# Surrogate-model predictions for real and hypothetical materials (not simulated directly)

ML-r²SCAN run on NbSe9Te3Ti3 [Cmcm, no. 63] finished: resistivity ρ at 300 K = 108 μΩ·cm
ML-r²SCAN run on scandium ruthenium carbide (ScRu3C) [Pm-3m, no. 221] finished: resistivity ρ at 300 K = 12.7 μΩ·cm
ML-r²SCAN run on Ag4NiPt8Sc4Sm2 [P6/mmm, no. 191] finished: resistivity ρ at 300 K = 27.3 μΩ·cm
ML-PBEsol run on barium tantalum osmium oxide (Ba8Ta4Os3O23) [P3m1, no. 156] finished: resistivity ρ at 300 K = 90 μΩ·cm
ML-PBEsol run on intermetallic GdCuDy2 [P4/nmm, no. 129] finished: resistivity ρ at 300 K = 75 μΩ·cm
ML-r²SCAN run on As6Sn7Te [R-3, no. 148] finished: resistivity ρ at 300 K = 20.6 μΩ·cm
ML-r²SCAN run on tantalum silver oxide (Ta4Ag2O5) [Cmmm, no. 65] finished: resistivity ρ at 300 K = 39.3 μΩ·cm
ML-r²SCAN run on intermetallic NiRh4Pd [P4/mmm, no. 123] finished: resistivity ρ at 300 K = 10.8 μΩ·cm
ML-r²SCAN run on intermetallic MgNbBi2 [P-31m, no. 162] finished: resistivity ρ at 300 K = 62 μΩ·cm
ML-r²SCAN run on Ba6Li3In10Bi4Sb9 [C2/m] finished: resistivity ρ at 300 K = 94 μΩ·cm
ML-PBEsol + SOC run on HfAgB [P-3m1] finished: resistivity ρ at 300 K = 24.3 μΩ·cm
ML-r²SCAN run on Y2Cu3Al5 [Ibam] finished: resistivity ρ at 300 K = 17.0 μΩ·cm
ML-r²SCAN run on tantalum silicide (Ta7Si) [Pmmm, no. 47] finished: resistivity ρ at 300 K = 75 μΩ·cm
ML-r²SCAN run on lithium magnesium indium silicide (Li4Mg2InSi) [P-4m2, no. 115] finished: resistivity ρ at 300 K = 12.7 μΩ·cm
ML-PBEsol + SOC run on nickel telluride (Ni3Te4) [R-3m, no. 166] finished: resistivity ρ at 300 K = 18.9 μΩ·cm
ML-r²SCAN run on iron silicide (Fe6Si5) [C2/c, no. 15] finished: resistivity ρ at 300 K = 85 μΩ·cm
ML-r²SCAN run on Al5Dy3Ni6Pt6Sc12 [P1, no. 1] finished: resistivity ρ at 300 K = 101 μΩ·cm
ML-r²SCAN run on intermetallic Y2Cu2In [P4/mbm, no. 127] finished: resistivity ρ at 300 K = 43.2 μΩ·cm
ML-r²SCAN run on AgCd2In2Mo4Zr [Amm2, no. 38] finished: resistivity ρ at 300 K = 44.2 μΩ·cm
ML-PBEsol run on intermetallic Pd4Au3Bi [I4/mmm, no. 139] finished: resistivity ρ at 300 K = 11.8 μΩ·cm
ML-r²SCAN run on Al3BGe2 [I41/amd, no. 141] finished: resistivity ρ at 300 K = 28.0 μΩ·cm
ML-r²SCAN run on Fe2GeLa2Si [P4mm, no. 99] finished: resistivity ρ at 300 K = 117 μΩ·cm
ML-r²SCAN run on TbPdSb2 [P4/nmm] finished: resistivity ρ at 300 K = 49 μΩ·cm
ML-r²SCAN run on B3Ga5La12N10 [Pbam, no. 55] finished: resistivity ρ at 300 K = 101 μΩ·cm